Estimates, from a fitted model

Columns: ML-estimated Debye θ [K]; ML-estimated ΔH_f [eV/atom]; ML-estimated elastic modulus [GPa]; ML-estimated volume per atom [Å³]
Au1 Cu2 Ge1 In1 Y1 = 241, -0.44, 100, 17.8
Al2 Ir3 Sm1 = 355, -0.87, 240, 16.5
Mn3 O2 P2 Sr2 = 309, -1.68, 120, 16.7
Mn2SiRh (I-4m2) = 405, -0.47, 210, 12.9
B3 Pt7 = 253, -0.19, 170, 13.0
H4 K2 Sb1 = 211, -0.22, 19, 21
Au1 Li2 Ta1 (#216) = 268, -0.24, 120, 14.9
ZnTiNi2Al2 = 463, -0.52, 190, 13.8
SmOs2 (P63/mmc) = 235, -0.21, 170, 18.3
K3Cr2I9 = 122, -1.02, 17, 38
Hf2 O7 Sm2 = 459, -3.84, 240, 13.5
Hf1 Hg1 Nb1 = 246, -0.17, 160, 19.8
C1 La1 P1 = 308, -0.88, 90, 21
Mg2.97Y0.03As2 (#164) = 319, -0.76, 65, 22
Rh1 Si2 (#191) = 374, -0.49, 130, 14.6
B4 Co4 La1 (#86) = 575, -0.42, 290, 10.9